# Learned estimates of DFT results

## NaMnHTe [P-6m2]
ML-r2SCAN with spin–orbit coupling results
band gap E_g including spin-orbit coupling (r2SCAN): 1.6 eV

## C15H18I2O [C2]
ML-r2SCAN with spin–orbit coupling results
band gap E_g including spin-orbit coupling (r2SCAN): 2.7 eV